Surrogate-model predictions

Formula  Symmetry  System  Theory  Result
silicon  -  Ag on the Si site paired with a Ni_i interstitial  ML-predicted HSE06  pair binding energy (Ag_Si(+1) + Ni_i(0) → Ag_Si–Ni_i(+1)) 0.84 eV
wurtzite AlN  P63mc  As on N's site next to interstitial Fe  ML-HSE06  binding energy (positive if they attract) (As_N(+1) + Fe_i(+1) → As_N–Fe_i(+2)) 0.7 eV
β-Ga2O3  -  Mg atom occupying a Ga site next to Mo at a Ga site  ML-estimated HSE06  defect-pair binding energy for Mg_Ga(-1) + Mo_Ga(+3) → Mg_Ga–Mo_Ga(+2) 1.25 eV
wurtzite ZnO  P63mc  La on Zn's site next to P on O's site  ML-HSE06  binding energy (positive if they attract) (between neutral defects) 1.58 eV
bulk hexagonal BN  -  first-neighbour pair formed by P occupying one N site and the Mo-on-B substitution  ML-estimated HSE06  binding energy at E_F = the conduction band's bottom 1.94 eV
alpha-quartz SiO2  P3221  extra Na atom between lattice sites next to substitutional Cd on the Si site  ML-estimated HSE06  energy released by the reaction Cd_Si(-1) + Na_i(+1) → Cd_Si–Na_i(0) 1.6 eV
monoclinic HfO2  -  Be_Hf-Ni_Hf complex  estimated HSE06  energy released by the reaction Be_Hf(-2) + Ni_Hf(0) → Be_Hf–Ni_Hf(-2) 0.8 eV
cuprite Cu2O  -  Si in place of one Cu atom next to a N_i interstitial  ML-predicted HSE06  binding energy (positive if they attract) (Si_Cu(+1) + N_i(-1) → Si_Cu–N_i(0)) 1.64 eV
alpha-Al2O3  -  In atom occupying an Al site next to a Sr atom occupying an Al site  surrogate HSE06  equilibrium binding energy at the conduction band's bottom -0.33 eV
3C-SiC  -  Hf on Si's site next to interstitial N  ML-HSE06  complex binding energy, Hf_Si(0) + N_i(0) → Hf_Si–N_i(0) 0.62 eV
HfZrO4  Pc  Y at a Hf site paired with a K interstitial, an ordered alloy  ML-estimated HSE06  fixed-charge binding energy for Y_Hf(-1) + K_i(-1) → Y_Hf–K_i(-2) 0.11 eV
zinc-blende ZnTe  -  Mo_Zn substitutional defect next to Y at a site normally held by Zn  estimated HSE06  energy lowering upon pairing, Mo_Zn(-1) + Y_Zn(+1) → Mo_Zn–Y_Zn(0) 0.39 eV